compound; method; remark; effective work function [eV]
largely disordered Lu3Tl/HfO2 interface; ML-r2SCAN; "a learned potential made the glass; this method failed a lab check"; 3.4
crystalline Hf3NbC4/HfSiO4 interface, with 4.5 O/nm² at the interface; ML-r2SCAN; "a learned potential made the glass; this method failed a lab check"; 3.9
AlRu/SiO2 interface; ML-r2SCAN; "a learned potential made the glass; this method failed a lab check"; 4.0
Ta3Ru/HfO2 interface; ML-r2SCAN; "a learned potential made the glass; this method failed a lab check"; 3.8